At the ML-r2SCAN+rVV10 shifted to the HSE06 gap level, YInSCl2 (Pmmn) shows a birefringence at 589 nm of 0.145.
At the ML-r2SCAN level, Sc3Ni4Sn4 (Immm) shows a cohesive energy including spin-orbit coupling of 4.32 eV per atom.
At the ML-r2SCAN level, orthorhombic Ag2VAl (Pmm2) shows an interband ε2 at 5 eV of 5.93.
According to ML-r2SCAN+rVV10 with HSE06 band edges, CuAu3 (110) on a B6P (10-11) substrate (remark: this method failed a lab check) has an EF − Ev at the interface of 1.50 eV.
According to ML-r2SCAN, monoclinic ScCrOSe2 (C2/m) has an energetic preference for ferromagnetism over the lowest-lying alternative ordering of -1 meV per magnetic atom.
According to ML-r2SCAN, tetragonal Li2CdGeS4 (I-42m) (calculated at 300 K) has a κL,c of 5.7 W/m-K.
At the ML-r2SCAN+U+rVV10 level, hexagonal titanium trifluoride (P63/mcm) (calculated at 300 K) shows a κL,c of 9.4 W/m-K.
At the ML-r2SCAN+rVV10 shifted to the HSE06 gap level, monoclinic Y3SbH2I6Cl4 (P21) shows a long-wavelength refractive index of 2.13.
According to ML-r2SCAN, orthorhombic Ho2Co2Pt (Immm) has a plasma frequency along the direction where it is highest of 2.80 eV.
According to ML-r2SCAN, LiH2PO4 (P21) has a VB1–VB2 splitting of 0.006 eV.
According to ML-r2SCAN+rVV10, Al3Zn3Ga4Se9SO3 (P-1) has an estimated spin-orbit-corrected direct band-gap energy of 1.11 eV.
According to ML-r2SCAN, hexagonal Zr6TiSb2 (P-62m) has a product of resistivity and mean free path of 56.9 ×10⁻¹⁶ Ω m².